* monoclinic CsEu(CO3)2 (C2/c, no. 15): ML-hybrid DFT (HSE06) predicted bandgap 2.50 eV
* Zn2GaMoO5 (P21): ML-hybrid DFT (HSE06) predicted bandgap 1.76 eV
* monoclinic RaSm2Mo4O16 (C2/c, no. 15): ML-hybrid DFT (HSE06) (remark: 4f levels left out) predicted bandgap 4.90 eV
* tetragonal Hg3GeP2Se2 (P-4m2, no. 115): ML-hybrid DFT (HSE06) predicted bandgap 0.08 eV
* monoclinic Zr5Sc2N3 (P21, no. 4): ML-hybrid DFT (HSE06) predicted bandgap 0.00 eV
* monoclinic BiSb9 (P21/c, no. 14): ML-hybrid DFT (HSE06) predicted bandgap 0.04 eV
* GaAl3(FeO3)4 (R32): ML-hybrid DFT (HSE06) predicted bandgap 3.62 eV
* Si18GeS18 (I-42d): ML-hybrid DFT (HSE06) predicted bandgap 1.90 eV
* monoclinic Li2Si7Ge6Te10As7 (Cm, no. 8): ML-hybrid DFT (HSE06) predicted bandgap 0.05 eV
* Ca4Al4O11 (P1): ML-hybrid DFT (HSE06) predicted bandgap 5.03 eV
* monoclinic CaSnS2 (P21/c, no. 14): ML-hybrid DFT (HSE06) predicted bandgap 1.44 eV
* tetragonal Gd2C2Te (P-4, no. 81): ML-hybrid DFT (HSE06) predicted bandgap 0.10 eV
* Cs7Rb14Pa7Ga2S31 (C2/m): ML-hybrid DFT (HSE06) predicted bandgap 2.78 eV
* hexagonal Au2In2Sn (P63/mmc, no. 194): ML-hybrid DFT (HSE06) predicted bandgap 0.00 eV
* orthorhombic CrSbTe3 (Pnma, no. 62): ML-G0W0 with spin-orbit coupling predicted bandgap 0.66 eV
* monoclinic Sr2MgUO6 (P21/c, no. 14): ML-hybrid DFT (HSE06) predicted bandgap 4.03 eV
* orthorhombic K3Sn5Cl3F10 (Cmcm, no. 63): ML-hybrid DFT (HSE06) predicted bandgap 4.07 eV
* monoclinic Rb2NbH2Cl5 (P21/c, no. 14): ML-hybrid DFT (HSE06) predicted bandgap 3.16 eV
* hexagonal LLF (P6422, no. 181): ML-hybrid DFT (HSE06) predicted bandgap 9.58 eV
* BaBi2At2PbO4 (P-1): ML-hybrid DFT (HSE06) predicted bandgap 2.26 eV
* NbCoPoTe3 (P2/m): ML-hybrid DFT (HSE06) predicted bandgap 0.00 eV
* triclinic LiSr4YIr2O12 (P-1, no. 2): ML-hybrid DFT (HSE06) predicted bandgap 1.59 eV
* Sn2VCl6 (P21/c): ML-hybrid DFT (HSE06) predicted bandgap 3.00 eV
* rhombohedral Mn2Nb2CoSn2RhO12 (R3, no. 146): ML-hybrid DFT (HSE06) predicted bandgap 2.70 eV
* CsLiBi2W4O16 (P2/c): ML-hybrid DFT (HSE06) predicted bandgap 4.07 eV
* trigonal Rb4InHf2SnTaO12 (P3m1, no. 156): ML-hybrid DFT (HSE06) predicted bandgap 4.76 eV
* rhombohedral LiTe2Mo4I5 (R3m, no. 160): ML-hybrid DFT (HSE06) predicted bandgap 1.68 eV
* tetragonal AgNaHgGeTe4 (I-4, no. 82): ML-HSE06+D3 predicted bandgap 0.94 eV
* C26H26O8 (P-1): ML-hybrid DFT (HSE06) predicted bandgap 3.38 eV
* orthorhombic Rb2NpF6 (Cmcm, no. 63): ML-hybrid DFT (HSE06) predicted bandgap 4.04 eV
* rhombohedral SnAsSe3 (R3m, no. 160): ML-hybrid DFT (HSE06) predicted bandgap 0.00 eV
* hexagonal titanium nitride (P63/mmc, no. 194): ML-hybrid DFT (HSE06) predicted bandgap 0.00 eV